Estimates, from a fitted model

Table. ML-estimated bandgap [eV].
BaY2O4 (barium yttrium oxide) is 5.22
NaPMo0.5W1.5O8 is 2.01
Gd4TiS2.8Se1.2O4 is 0.99
BaCdSe4Sn is 2.22
MgCu2SnSe4 is 1.18
K6Li3AlSb4 is 1.19
Cu1.59Ag0.41CdSnSe4 is 0.92
BBa6N5 is 1.47
Cd0.82Hg0.18Te is 0.86
Dy2O7SrY2 is 5.44
Sr3HoAlO6 is 5.63
Pb0.5Sn0.5Se is 0.23
EuMgGeSe4 is 2.12
Ge2.85Mn0.15Lu3O10.5 is 4.28
InAs0.1N0.9 is 0.69
K0.2Rb1.8SnCl4Br2 (Fm-3m) is 3.41